Estimates, from a fitted model

For each compound: ML-estimated forbidden gap [eV]; ML-estimated Debye temperature Θ_D [K]; ML-estimated Young modulus [GPa]
CaYbO₃ is 4.0, 427, 154
Cs₂SrTa₂O₇ is 3.8, 327, 127
Ge₀.₉₇As₀.₀₃ is 0.67, 346, 104
ScIO is 3.4, 247, 60
BiOBr₀.₄₁I₀.₅₉ is 1.8, 156, 54
BaMo₀.₉W₀.₁O₄ is 4.3, 290, 68
Ba6YGa(BO3)6 is 5.8, 393, 100
GaTe₀.₉S₀.₁ is 1.6, 184, 40.7
Mg3Sc0.04Bi1.97Te0.03 is 0.23, 172, 36.2
Cs₅Ta₂Se₄Cl₉ is 2.3, 129, 17.7
Rb₂Cr₁₀Mo₂Se₁₇S₃ is 0.69, 247, 73
BaLi₂Ge₂S₆ is 3.3, 274, 47.5
SrMg₃Ti₄O₁₂ (Im3̄, no. 204) is 3.4, 670, 278
Si₅ZnSn₂O₉F₈ is 5.2, 351, 63
Bi₁.₉₉Ca₀.₀₁Se₃ is 0.32, 180, 48.9
SbOBr is 3.0, 173, 36.8
Zr0.9Ge0.1S2 is 1.8, 287, 61
B0.7C0.3 is 1.7, 1402, 432
Dy2.2Ca0.8Te4 is 1.3, 187, 55
Hg₄P₆ON₁₂ (I4̄3m, no. 217) is 2.9, 403, 154
CaP (Fm3̄m, no. 225) is 1.1, 407, 84
BaSnS3 is 1.7, 269, 68
Ru₀.₉₉Nb₀.₀₁O₂ is 0.61, 581, 274
YMg₀.₇₅Co₀.₂₅O₂ is 2.6, 517, 193